Surrogate-model predictions

{"compound": "AlTi4N3(0001) on top of ZnTe(111)A", "method": "surrogate r²SCAN+rVV10", "remark": "this method failed a lab check: work of separation", "work of separation (WoS) [J/m^2]": 2.3}